crystal & symmetry & method & remark & result \\
\hline
crystalline Re$_{3}$ZrN$_{4}$ gate electrode on amorphous HfO$_{2}$ & - & ML-r2SCAN meta-GGA & a learned potential made the glass & rigid work of separation 1.64 J/m^2 \\
monolayer PtS2 on Al(100) & - & ML-r2SCAN+rVV10 with HSE06 band edges & this method failed a lab check & electron barrier height 1.09 eV \\
amorphous Mg46La22Ti18Lu14 oxide & - & ML-r2SCAN+rVV10 & a learned potential made the glass & per-atom formation energy -3.32 eV atom⁻¹ \\
orthorhombic Ga1 N1 O2 Si1 & #33 & ML-r2SCAN meta-GGA & - & estimated band gap 4.02 eV \\